Approximate values: calculated results with some random noise added.

System: an Al–Si defect pair (Al_{Si}–Si_{N}) in β-Si3N4; functional: approximate HSE06 hybrid DFT; binding energy (positive if they attract) (Al_Si(-1) + Si_N(-1) → Al_Si–Si_N(-2)): -1.23 eV.
Entry for K-doped Ni at 750 K: approximate r2SCAN meta-GGA segregation energy at the deepest site = -2.13 eV.
Based on approximate HSE06 hybrid DFT, the metastable transition level below conduction band (+4/+3) for a F–N defect pair (F_{C}–N_{C}) in 4H-SiC (remark: F_C–N_C(+4) may not be converged) is estimated at about 2.6 eV.
The table lists the approximate r2SCAN meta-GGA binding energy (positive if they attract) (Sc_Hf(0) + Y_Zr(0) → Sc_Hf–Y_Zr(0)) for a Sc–Y defect pair (Sc_{Hf}–Y_{Zr}) in HfZrO4 (Pc, #7, chemically ordered alloy) as 0.07 eV.
The approximate r2SCAN+rVV10 with HSE06 band edges prediction for the hole barrier from the lower sheet into the upper of a vertical Bi2Se3/GaS heterostructure of monolayers (remark: this method failed a lab check: barrier for holes) is -0.7 eV.
Result for the interface of In0.5Al0.5As on In0.5Ga0.5As(001), approximate HSE06 hybrid DFT level, valence band offset (In0.5Al0.5As less In0.5Ga0.5As): -0.23 eV.
Approximate r2SCAN meta-GGA | the F–vacancy pair moving on the O sublattice in LiTaO3 (R3c, #161, rhombohedral, q=+1) | top of the highest hop in which the guest moves | 1.8 eV
Approximate HSE06 hybrid DFT metastable transition level above valence band (-1/-2) for a Zr–vacancy defect pair (Zr_{Hf}–V_{Hf}) in monoclinic HfO2 (remark: the host may rearrange around Zr_Hf–v_Hf(-1)): about 2.20 eV.
Approximate r2SCAN meta-GGA puts the binding energy (positive if they attract) (Ge_Al(-1) + Y_Al(0) → Ge_Al–Y_Al(-1)) for Ge on Al's site next to Y on Al's site in wurtzite AlN (P63mc) (remark: the host may rearrange around Ge_Al–Y_Al(-1)) at 1.0 eV.
The entry for S hopping between interstitial positions in Ga2O3 (C2/m, #12, β-phase, q=+2) records the approximate r2SCAN meta-GGA upper bound on the migration barrier (within the (0 0 1) plane) as about 1.9 eV.
Using approximate r2SCAN meta-GGA, we find that the solute-vacancy binding energy (positive if they attract) for the Ga–vacancy pair moving on the Ti sublattice in Ti (P6_3/mmc, #194, hcp) is about 0.0 eV.
Our approximate r2SCAN meta-GGA estimate of the migration barrier (in all three dimensions) for the Ge–vacancy pair moving on the C sublattice in C (Fd-3m, #227, diamond-cubic, q=-2) is about 8.32 eV.
According to approximate r2SCAN meta-GGA, the segregation energy at the deepest site for O in Ru at 400 K equals -1.3 eV.
For the binding energy (positive if they attract) (between neutral defects) for a Zn–H defect pair (Zn_{Si}–H_{i}) in Si, the approximate HSE06 hybrid DFT value is 1.95 eV.
For the migration barrier (in all three dimensions) of Ag migration by the interstitial mechanism in CdTe (F-43m, zinc-blende, charge +1), approximate HSE06 hybrid DFT yields 0.58 eV.
Note that the approximate HSE06 hybrid DFT transition level above valence band (+2/+1) for a Si–vacancy defect pair (Si_{Sc}–V_{O}) in cubic Sc2O3 (Ia-3, #206) is about 3.7 eV.
